Estimates, from a fitted model

Slide 4: Ga0.9Au0.1CuCCl4O at a glance
ML-estimated mean atomic volume: 26 Å³
The ML-estimated volume per atom associated with As1 Au1 F1 O4 is 14.91 Å³.
props['Pr2Tl0.2As0.8 (Pmmn)']['ML-estimated atomic volume'] = '31 Å³ per atom'
The ML-estimated average volume per atom of P21/c RbNiC3S3N3 equals 19.15 Å³/atom.